These calculated values have been blurred a little, so none is exact

We ran approximate hybrid DFT (HSE06) on interstitial vanadium diffusion in monoclinic ZrO2 (+2 charge state, unpaired electrons: 3) and found that its migration energy along [1 0 1] is 2.72 eV.
We ran approximate hybrid DFT (HSE06) on C_{i} migration in cuprite Cu2O (neutral) (remark: In r2SCAN the search met a form with two or more host atoms on other elements' sites, 1.3 eV under the path's top) and found that its ΔE_m for 3D migration is 2.28 eV.
We ran approximate DFT (r2SCAN) on Au migration by the interstitial mechanism in TiO2 (P42/mnm) (rutile, charge +1) and found that its migration energy along [0 0 1] is 0.31 eV.
We ran approximate DFT (r2SCAN) on Cu_{i} migration in diamond-cubic Si (neutral, unpaired electrons: 1) (remark: At the lowest form or the saddle a carrier is only weakly bound, and spreads over much of the supercell) and found that its ΔE_m for 3D migration is 0.2 eV.
We ran approximate DFT (r2SCAN) on Ge_{i} migration in orthorhombic Si2N2O (+2 charge state) and found that its migration energy along [0 0 1] is 0.36 eV.
We ran approximate DFT (r2SCAN) on O_{i} migration in diamond-cubic Ge (neutral) (remark: At the highest saddle the closed shell isn't the lowest electronic state) and found that its ΔE_m for 3D migration is 1.76 eV.
When migration of the Ga_{Si}–V_{Si} pair in 4H-SiC (-2 charge state, unpaired electrons: 3) is calculated with approximate hybrid DFT (HSE06) (remark: The lowest form has the vacancy as far from the guest as the definition allows, so they may repel, and be kept together only by the definition; At the lowest form or the saddle a carrier is only weakly bound, and spreads over much of the supercell; If the spin changes on the way, to 1 unpaired electrons, the barrier in r2SCAN could be as low as 3.64 eV; If the spin changes on the way, to 1 unpaired electrons, the barrier in HSE06 could be as low as 3.52 eV), the energy barrier for migration within the (0 0 1) plane is 3.58 eV.
When Cr migration by the interstitial mechanism in BN (F-43m) (zinc-blende, charge +2, unpaired electrons: 2) is calculated with approximate DFT (r2SCAN), the ΔE_m for 3D migration is 2.21 eV.